A fitted model's guesses for known or invented materials (not first-principles results)

Formula & Symmetry & Method & Remark & Result \\
\hline
In3CrS6 & R3 & ML-r2SCAN meta-GGA & - & estimated band gap E_g 1.6 eV \\
amorphous Si80Mg12Al8 oxide & - & an ML model of a learned potential & - & mass density ρ_m 2.3 g/cm3 \\
Y18Ti12Cu2Ir17Rh3 & Cmmm & ML-r2SCAN meta-GGA & - & unscreened plasma frequency 2.3 eV \\
Sr2Pd9Bi & P4/mmm & ML-r2SCAN meta-GGA & - & ΔE_f -0.4 eV atom⁻¹ \\
amorphous In35P47Te18 & - & ML-r2SCAN+rVV10 & a learned potential made the glass & material density 5.1 g/cm3 \\
La4Mn5Co5Si8 & P6_3/mmc & ML-HSE06 hybrid DFT & - & estimated band gap E_g 0.0 eV \\
K4Rb7ZnIn3H22 & P21/m & ML-r2SCAN meta-GGA & - & estimated band gap E_g 3.8 eV \\
melt-quenched amorphous In0.41Zn0.35Si0.14Sn0.1O1.45 & - & ML-r2SCAN+rVV10 & a learned potential made the glass & E_form -1.9 eV atom⁻¹ \\
Mn5OF11 & P1 & ML-r2SCAN+U & - & electron effective mass m* 4 m_e \\
InP/In0.375Ga0.625As0.5625P0.4375 heterojunction, pseudomorphic on In0.25Al0.25Ga0.5As0.3125P0.6875(001) & - & ML-HSE06 + SOC & this method failed a lab check & band offset CBM(In0.375Ga0.625As0.5625P0.4375) − CBM(InP) 0.1 eV \\
CaTiO3/KTaxNb1−xO3 (x = 0.75) heterojunction, pseudomorphic on LaAl0.5Ga0.5O3(001) & - & an ML model of a dielectric-dependent hybrid + SOC & this method failed a lab check & band offset CBM(KTa0.75Nb0.25O3) − CBM(CaTiO3) -0.6 eV \\
minrecordite CaZn(CO3)2 & - & ML-r2SCAN meta-GGA & without LO-TO splitting & highest phonon wavenumber at q = 0 (without LO–TO splitting) 1410 cm-1 \\